These notes report only estimates from a machine-learned model of what the named methods would give, not calculations or measurements. Some random noise has been added.

ML-estimated r2SCAN relaxed work of separation (impurity left on the energetically preferred surface) for the Sr(111)/Al-ended 211 MAX-type Ti2AlC(0001) interface with H at an areal density of 13.4 nm^-2 (remark: not checked against measurements): about 0.6 J/m2.
Applied to Nb(110) on V2C(111) (ζ-Fe2N structure) with N at a coverage of 0.50 ML between them (remark: this method has passed no lab check, and failed one on pairs that react), ML-estimated r2SCAN+rVV10 gives the relaxed adhesion energy (work per area to split the interface, minimized over which surface keeps the impurity) as 4.27 J/m².
Q: What is the ML-estimated r2SCAN work of separation after relaxation for the Ag(111)/Mo-ended Mo2B(001) (CuAl2 structure) interface after the addition of a sheet density of 1.3e15 N atoms per cm² (remark: not checked against measurements)? A: 0.6 J/m2.
The value we adopt for the ML-estimated r2SCAN relaxed work of adhesion of the Ag(111)/TiSi2(001) (C49 structure) stack with 6.3 atoms/nm² of B between the layers (remark: not checked against measurements) is 1.33 J/m2.
For the work of separation of an interface holding N at 0.86 monolayer coverage between Tl(0001) and V-ended aluminium diboride-type VB2(0001) (remark: not checked against measurements), ML-estimated r2SCAN yields 0.7 J/m2.
